Estimated by a model fitted to DFT

Calculations on lutetium on the hafnium site complexed with titanium on the hafnium site in polar orthorhombic hafnium oxide in Pca2_1 with ML-estimated DFT-HSE06 yield a complex binding energy (Lu_Hf^× + Ti_Hf^• -> (Lu_Hf–Ti_Hf)^•, energy released on pairing) of 0.31 eV.
With ML-DFT-HSE06, we obtain for Ga on Si's site next to Sb on C's site in 4H-SiC in P63mc a complex binding energy (Ga_Si′ + Sb_C^• -> (Ga_Si–Sb_C)^×, energy released on pairing) of 0.56 eV.